Approximate values from a learned model for known or invented materials (not calculations).

formula	symmetry	case	theory	surface energy per unit area [J/m²]
Rb2HfBr2F4 (001) surface	#139	-	ML-r2SCAN+rVV10	0.14
AsOF (011) surface	#62	-	ML-r2SCAN+rVV10	0.16
MgPtAl5 (001) surface	#123	-	ML-r2SCAN meta-GGA	1.01
silver bismuth sulfide (AgBiS2)	#198	(210) face	ML-r2SCAN+rVV10	0.51